formula & space group & method & plasma energy ħω_p [eV] \\
\hline
Mg$_{35}$Zn$_8$Mo$_2$IrRu$_2$ & F$\bar{4}$3m, cubic & ML-r²SCAN & 2.43 \\
Hg4TeS3 & I-42m & ML-r2SCAN+rVV10 & 0.52 \\